Approximate values: calculated results with some random noise added.

Here the (0/2-) transition level below the conduction band for a H interstitial defect neighboring a H interstitial defect (H_{i}–H_{i}) in low quartz (SiO2) (remark: the host may rearrange around H_i–H_i(-2)) is given by approximate HSE06 hybrid DFT as 0.41 eV.
Approximate HSE06 hybrid DFT | the interface of In0.25Ga0.75As on GaAs(001) | valence band offset (In0.25Ga0.75As relative to GaAs) | about 0.0 eV
As for C on the P site neighboring the In vacancy (C_{P}–V_{In}) in zincblende InP (No. 216) (remark: C_P–v_In(0) can rearrange into a lower defect; C_P–v_In can rearrange into a lower defect; v_In(0) can rearrange into a lower defect; the host may rearrange around v_In(0); v_In can rearrange into a lower defect), the pair binding energy for neutral defects (positive = bound) with approximate HSE06 hybrid DFT comes out at about 1.76 eV.
Method: approximate HSE06 with spin–orbit coupling; property: valence band offset (In0.5625Ga0.4375As relative to In0.5625Al0.4375As); structure: the InGaAs (In content 56.25%)/InAlAs (In content 56.25%) heterojunction, coherently strained to (001)-oriented In0.5625Al0.4375As; value: -0.02 eV.
In the approximate r²SCAN (VASP, on a learned potential's structure, cutoff ev: 450, mesh ang: 32) description of a Σ11(113) grain boundary in Ir with substitutional P at the loose site, the per-defect segregation energy is -1.72 eV.
With approximate r2SCAN meta-GGA, the grain boundary segregation free energy for Co in the Ru matrix (T = 700 K) is about -0.60 eV.
[approximate r2SCAN meta-GGA] The E_seg,min for Li in the Ru matrix (T = 700 K) is about -0.60 eV.
For F on O's site next to N on O's site in alpha-SnO (P4/nmm), the pair binding energy for Fermi level at the valence band maximum (positive = bound) at the approximate HSE06 hybrid DFT level of theory is 0.5 eV.
